Machine-learning estimates, not calculations

estimated hybrid DFT (HSE06) run on quartz-type germania, interstitial N next to C replacing O (N_i–C_O) finished: association energy ((C_O-N_i) (q = +2) formed from C_O (q = +1) + N_i (q = +1), energy released on pairing) = 3.73 eV
ML-hybrid DFT (HSE06) run on diamond-cubic germanium, substitutional Se atom next to a substitutional Sb atom (SeGe–SbGe) finished: association energy (neutral pair from neutral constituents, energy released on pairing) = 0.34 eV
estimated hybrid DFT (HSE06) run on monoclinic HfO2 (P21/c), Sc on Hf's site next to interstitial Na finished: association energy (neutral pair from neutral constituents, energy released on pairing) = 5.48 eV
ML-estimated hybrid DFT (HSE06) run on wurtzite aluminum nitride (P6_3mc), Ca replacing Al next to As replacing Al (CaAl–AsAl) finished: association energy (neutral pair from neutral constituents, energy released on pairing) = 2.9 eV